ML estimates (not first-principles results):

Ba4LiHgI11 in Cmc21 | ML-r2SCAN | r2SCAN-calculated ε$_{inf}$ 4.1
MgInO$_{2}$ in No. 59 | ML-r2SCAN | r2SCAN-calculated ε$_{inf}$ 5.7
Ba$_{16}$Sn$_{7}$PbS$_{32}$ in No. 1 | ML-r2SCAN | r2SCAN-calculated ε$_{inf}$ 5.1
Al$_{2}$Ga$_{4}$O$_{9}$ in No. 165 | ML-r2SCAN | electronic part of the relative permittivity (ε$_{el}$) 3.7
RbLiHfO$_{3}$ in No. 2 | ML-r2SCAN and HSE06 | electronic part of the relative permittivity (ε$_{el}$) 3.1
Ga$_{2}$SiS in No. 122 | ML-r2SCAN | r2SCAN-calculated ε$_{inf}$ 10
MgNiO$_{4}$ in No. 14 | ML-HSE06 | electronic part of the relative permittivity (ε$_{el}$) 6.0
Ga$_{2}$SiO$_{5}$ in No. 58 | ML-r2SCAN0 | electronic part of the relative permittivity (ε$_{el}$) 2.8
La$_{4}$Mg$_{3}$Zn$_{3}$O$_{12}$ in No. 2 | ML-r2SCAN | r2SCAN-calculated ε$_{inf}$ 4.3
K$_{3}$InCl$_{4}$ in No. 65 | ML-r2SCAN | r2SCAN-calculated ε$_{inf}$ 2.7
YNbO$_{5}$ in No. 2 | ML-HSE06 | electronic part of the relative permittivity (ε$_{el}$) 3.8
SrNdLiS$_{3}$ in No. 62 | ML-r2SCAN | r2SCAN-calculated ε$_{inf}$ 5.2
BaAcGaTiO$_{6}$ in No. 11 | ML-PBE0 | electronic part of the relative permittivity (ε$_{el}$) 4.6
Rb2HfS3 in Pnma | ML-HSE06, on the structure from r2SCAN+rVV10 | ε$_{∞}$ (HSE06) 3.9
Sr$_{2}$CrO$_{5}$ in No. 40 | ML-r2SCAN | electronic part of the relative permittivity (ε$_{el}$) 3.5
BaNd2Si3Te5O5 in P21/m | ML-r2SCAN | electronic part of the relative permittivity (ε$_{el}$) 5.7
RbNaSiS$_{3}$ in No. 2 | ML-r2SCAN and r2SCAN+rVV10 | electronic part of the relative permittivity (ε$_{el}$) 3.5
Zn$_{5}$Sn$_{3}$(CN$_{2}$)$_{2}$N$_{6}$ in No. 166 | ML-r2SCAN | electronic part of the relative permittivity (ε$_{el}$) 6.0
NiGa$_{4}$O$_{8}$ in No. 1 | ML-r2SCAN+U and HSE06 | electronic part of the relative permittivity (ε$_{el}$) 4.8
Ag$_{2}$ScInSe$_{4}$ in No. 82 | ML-r2SCAN and r2SCAN+rVV10 | electronic part of the relative permittivity (ε$_{el}$) 6.8
ZrTiGePbO$_{6}$ in No. 2 | ML-r2SCAN and HSE06 | electronic part of the relative permittivity (ε$_{el}$) 5.1
Sr5CaAl2O8F2 in Fmm2 | ML-HSE06 | electronic part of the relative permittivity (ε$_{el}$) 3.1
ordered ZnTe$_{0.5}$Se$_{0.5}$ in No. 160 | ML-r2SCAN | r2SCAN-calculated ε$_{inf}$ 7.2
Mg3Se4 in P-421m | ML-r2SCAN | r2SCAN-calculated ε$_{inf}$ 4.8
CrSn$_{2}$F$_{6}$ in No. 15 | ML-r2SCAN+U and HSE06 | electronic part of the relative permittivity (ε$_{el}$) 2.9
Ba$_{3}$MgO$_{4}$ in No. 47 | ML-HSE06 | electronic part of the relative permittivity (ε$_{el}$) 3.8
C$_{4}$H$_{9}$N$_{3}$O$_{6}$ in No. 1 | ML-r2SCAN | electronic part of the relative permittivity (ε$_{el}$) 2.4
GeNb$_{2}$O$_{7}$ in No. 2 | ML-PBEsol | electronic part of the relative permittivity (ε$_{el}$) 5.4
Sr$_{4}$CrTaO$_{8}$ in No. 65 | ML-HSE06 | electronic part of the relative permittivity (ε$_{el}$) 3.9
Ba2YPaO6 in P21/c | ML-r2SCANh | electronic part of the relative permittivity (ε$_{el}$) 3.9
Th$_{2}$Zr$_{4}$Mn$_{3}$Al$_{3}$O$_{18}$ in No. 60 | ML-HSE06 | electronic part of the relative permittivity (ε$_{el}$) 4.5
Rb$_{3}$Ta$_{3}$O$_{6}$(BO$_{3}$)$_{2}$ in No. 189 | ML-r2SCAN | electronic part of the relative permittivity (ε$_{el}$) 3.9